All values below are estimates from a machine-learned model of what the named method would give, not calculations or measurements. Some random noise has been added.

According to ML-HSE06, the pairwise binding energy for the nearest-neighbour configuration of Sb substituting for Si and substitutional Ca on the Ge site in SiGe (remark: all defects neutral) equals 2.1 eV.
Evaluating the neutral-interstitial binding energy for the Mg4V cluster in silicon after capturing interstitial Pt with ML-HSE06 gives 2.87 eV.
ML-HSE06 | the Si monovacancy as a nearest neighbour of one Bi atom in place of a host Si atom in SiGe, ordered as zinc blende (the real alloy is random) (remark: all defects neutral) | pairwise binding energy | about 2.18 eV
In the ML-HSE06 description of the Cl_i defect and the Ta interstitial side by side in Si, the complex binding energy (sum of the two neutral formation energies minus that of the neutral pair) is 0.4 eV.
If ML-HSE06 is used for the defect in Si (Fd-3m) made by adding the Hf_i defect to a single ZnV defect, the resulting capture energy (drop in energy on adding one neutral interstitial to the neutral cluster) is 3.2 eV.
For the C_i defect held at a single B2V defect in Si (Fd-3m), the ML-HSE06 interstitial trapping energy (energy before capture minus energy after, neutral charge states throughout) is about 5.03 eV.
As for a vacancy whose nearest neighbours include two Ga and one Al in Ge, the total complex binding energy (summed formation energies of the neutral constituents minus that of the neutral cluster) with ML-HSE06 comes out at 1.75 eV.
Our ML-HSE06 estimate of the sequential binding energy (energy with which the preformed neutral cluster holds one further neutral interstitial) for a complex of one vacancy and two Al on adjoining lattice sites in silicon with the Cr interstitial attached is 2.57 eV.
